Estimated by a model fitted to DFT

formula	symmetry	case	theory	remark	result
diamond	-	1NN complex of a single C interstitial with Te at a site normally held by C	surrogate HSE06	shallow levels aren't counted	+2/+1 thermodynamic level (from VBM) 0.93 eV
bixbyite In2O3	Ia-3	Ca on In's site next to K on In's site	surrogate HSE06	shallow levels aren't counted	-2/-3 thermodynamic level (from VBM) 1.83 eV